Values estimated by a neural network for real and hypothetical materials (not first-principles results).

Within ML-r2SCAN, quasi-harmonic to first order, Ir2OsBr3Cl3O3 (space group Imm2) is found to have a r2SCAN-calculated average linear thermal expansivity at T = 300 K of 10 ppm/K.
Sr2Al9 (space group R-3c) was studied in ML-DFT (r2SCAN), where its average linear thermal expansivity at T = 300 K equals 16 ppm/K.